Rough figures, taken from calculations and perturbed at random.

In this work, the metastable (0/1-) CTL below the CBM for the Si–N complex (Si(Ga)–N(As)) in As1 Ga1 at the approximate HSE06 level is about 0.11 eV.
With exchange and correlation described by approximate r2SCAN, the 3D migration energy barrier Em for La(i) diffusion in S1 Zn1 (#216, zinc-blende, triply positive) is 0.7 eV.
Checked the approximate HSE06 metastable (1-/2-) CTL below the CBM for In on Hf's site next to Lu on Hf's site in monoclinic HfO2 (P21/c) and got about 4.87 eV.
Applied to the vacancy–Ca complex (v(Al)–Ca(Al)) in α-Al2O3 (#167) (remark: Ca_Al–v_Al(0) can rearrange into a lower defect; Ca_Al–v_Al can rearrange into a lower defect; v_Al can rearrange into a lower defect), approximate HSE06 gives the complex binding energy for neutral defects (> 0 is attractive) as 1.9 eV.
For a film of rhombohedral YOF(0001) on SiO2(101) (P4_12_12), approximate r²SCAN+rVV10 gives the ideal work of separation (W_sep) as 2.1 J/m^2.
System: the vacancy–La complex (v(Ca)–La(Ca)) in alpha-CaF2 (remark: the host may rearrange around La_Ca–v_Ca(+2); a lower state of La_Ca–v_Ca(+2) may be missing; the host may rearrange around La_Ca–v_Ca(+1)); functional: approximate r2SCAN; (2+/1+) CTL above the VBM: about -0.35 eV.
Applied to Ta-doped Rh at 550 K, approximate r2SCAN gives the GB segregation free energy as about -0.23 eV.
Approximate HSE06 complex binding energy for (Ba(Hf)-Li(i))[1-] formed from Ba(Hf)[2-] + Li(i)[1+] (> 0 is attractive) for Ba on Hf's site next to interstitial Li in monoclinic HfO2 (P21/c): 1.19 eV.
Here the separation work for the CuZn(110)/Ti2N(110) interface is given by approximate r²SCAN+rVV10 as 2.65 J/m^2.
Next is the vacancy–Ge complex (v(O)–Ge(La)) in hexagonal La2O3 (#164), where approximate HSE06 puts the (1-/3-) CTL above the VBM at about 4.2 eV.
Using approximate r2SCAN, we find that the unrelaxed work of adhesion for Nb3Zn on an a-ZrO2 substrate (remark: a learned potential made the glass) is about 2.0 J/m^2.
The entry for interstitial Li at the GaAs/Ge(110) interface (1.46×10¹⁴ cm⁻²) records the approximate r2SCAN impurity energy in bulk GaAs relative to bulk germanium as about 0.06 eV.
For the complex binding energy for (Ga(Si)-N(O))[2-] formed from Ga(Si)[1-] + N(O)[1-] (> 0 is attractive) for the N–Ga complex (N(O)–Ga(Si)) in quartz (SiO2) (#154), the approximate HSE06 value is about -1.5 eV.
Approximate HSE06 with spin–orbit coupling | the ZnS0.0625Se0.875Te0.0625–GaAs heterointerface, coherently strained to (110)-oriented GaAs | valence-band offset (ZnS0.0625Se0.875Te0.0625 minus GaAs) | about -0.72 eV
This section concerns C on O's site next to N on O's site in monoclinic ZrO2 (P21/c) (remark: a level of C_O–N_O may be missing), whose metastable (2-/3-) CTL above the VBM in approximate HSE06 is 3.26 eV.
Approximate PBE0 complex binding energy for (S(N)-Si(B))[2+] formed from S(N)[1+] + Si(B)[1+] (> 0 is attractive) for the Si–S complex (Si(B)–S(N)) in c-BN: about -2.63 eV.
Applied to a Σ11(113) grain boundary in Rh with C in hole 1, approximate r2SCAN gives the segregation energy normalized by the number of defects as 0.1 eV.
